crystal	functional	interface energy E_int [J/m²]
ScSi on diamond(111)	ML-r2SCAN	2.78
Ga2AsP(001)–AuGa2 interface	ML-r2SCAN	0.80
MgRh on AlGaSb2(001)	ML-r2SCAN	-0.17
AlGaN2(10-10)–ScZn interface	ML-r2SCAN	-1.13
diamond(111)–YSb interface	ML-r2SCAN	3.41
CdZnTe2(001)–VPt interface	ML-r2SCAN	1.11
Cd2SeTe(110)–ZrGa2 interface	ML-r2SCAN	0.70
Zr2Ga on CdSe(000-1)	ML-r2SCAN	-0.64
Si(111)–BeCu interface	ML-r2SCAN	0.94
AlSb(110)–Ni2Ge interface	ML-r2SCAN	0.74
AlGaSb2(001)–Ta2Co interface	ML-r2SCAN	0.82
InGaAs2(001)–Mo2B interface	ML-r2SCAN	1.54